A fitted model's guesses for known or invented materials:

* Cd3Te2Br2 (I213): ML-r²SCAN+rVV10 largest frequency gap in the phonon band structure 11 cm^-1
* trigonal CaLa2Te3 (P-3m1): ML-r²SCAN+rVV10 compressional wave velocity 3.84 km s⁻¹
* trigonal Sr2Te2Pd2Se3S9 (P312): ML-r2SCAN meta-GGA electronic polarizability volume 82 Å³ per formula unit
* monoclinic Ca8HfZrN8 (C2/c): ML-r²SCAN shifted to the HSE06 gap n (E ∥ c, λ = 589 nm) 2.60
* tetragonal MoRh6In (P4/mmm): ML-r2SCAN meta-GGA D(EF) with spin-orbit interaction 0.66 per eV per atom
* tetragonal Nb2Co2GaAs (I-42d): ML-HSE06 hybrid DFT R (below Eg) 0.403
* monoclinic AsS2 (P21), S-site O (O_S), in the growth that favours it most: ML-r²SCAN+rVV10 with HSE06 band edges (remark: further charges may be stable) E_form at the VBM (q = +2) 0.81 eV
* orthorhombic ordered Mg0.5Zn1.5Be (Cmcm): ML-r2SCAN meta-GGA ε″ (interband, 2 eV) 34.1
* orthorhombic BNBr (Pmmn): ML-r²SCAN+U+rVV10 Debye temperature TD 344 K
* monoclinic Cu8Zn2Sb (C2/m): ML-r2SCAN meta-GGA ε″ (interband, 0.75 eV) 60
* cubic RaCa3F8 (Pm-3m): ML-r2SCAN meta-GGA F_vib including zero-point energy at 1000 K -316 meV per atom
* Cu2Sn3F10 (P4/mmm): ML-r²SCAN+U estimated Eg^dir 1.02 eV
* Cmcm Ta3N5(001) covered by Fm-3m NbN(100): ML-r²SCAN+rVV10 with HSE06 band edges (remark: this method failed a lab check) φBp 2.01 eV
* glassy Ta2O5–Lu2O3 (90 mol% Ta2O5, 10 mol% Lu2O3): ML-r²SCAN+rVV10 (remark: a learned potential made the glass) average nearest-neighbor bond length 1.994 angstrom
* triclinic MoV2Si3 (P-1): ML-r2SCAN meta-GGA ħω_p,min 2.11 eV
* hexagonal Ti2AlCuRh2 (P63/mmc): ML-r2SCAN meta-GGA ε″ (interband, 0.5 eV) 61